# Machine-learning estimates for possibly hypothetical materials

ML-r²SCAN run on monoclinic Al3TaNa2O8 (space group P21/c, #14) finished: CBM effective mass = 2.1 m₀
ML-r2SCAN+U run on low-temperature clinopyroxene CrLiSi2O6 finished: shear modulus μ = 78 GPa
ML-r²SCAN run on tetragonal In2ScCa(110) surface (space group P4/mmm, #123) finished: work function φ = 3.4 eV
ML-r2SCAN with HSE06 band edges run on Cu2As/silicon(001) Schottky junction, with Pt segregation (remark: this method failed a lab check) finished: ΦBn = 0.5 eV
ML-r²SCAN run on Te71Si19Mg10 glass (remark: a learned potential made the glass) finished: DC dielectric constant = 15
ML-r2SCAN+rVV10 run on molybdenum disilicide (110) covered by copper(111) (remark: this method failed a lab check) finished: reversible work per unit area to separate the interface into two free surfaces = 3.3 J/m²
ML-r²SCAN run on monoclinic Zr4HfMg (space group P21/m, #11) finished: predicted energy gap = 0.0 eV
ML-r²SCAN run on tetragonal InMoAl6 (space group I4/mmm, #139) finished: shear modulus μ = 67 GPa